Rough figures, taken from calculations and perturbed at random

| formula | symmetry | case | theory | result |
|---|---|---|---|---|
| o-HfO2 | Pca21 | nitrogen-silicon pair (NO–SiHf) | approximate HSE06 hybrid DFT | binding energy of the complex for (N(O)-Si(Hf)) (q = -1) from N(O) (q = -1) + Si(Hf) (q = 0) (positive = bound) 0.2 eV |
| alpha-Al2O3 | - | chlorine-vacancy pair (ClO–VO) | approximate HSE06 hybrid DFT | E(+1/0) - E_VBM 6.82 eV |